Output of a DFT surrogate for real and hypothetical materials.

CuInSe2 (copper indium diselenide) (space group #122), O_Se center / ML-r2SCAN with HSE06 band edges (remark: further charges may be stable) / E(+1/0) - E_VBM 0.01 eV